Estimated by a model fitted to DFT

hexagonal C(0001) on SiC(110) (F-43m)
functional: ML-predicted r²SCAN+rVV10
remark: this method failed a lab check: work of separation
ideal work of separation: 0.4 J m-2

cubic Cr(100) on hexagonal Pt2Ge(10-11)
functional: ML-predicted r²SCAN+rVV10
ideal work of separation: 4 J m-2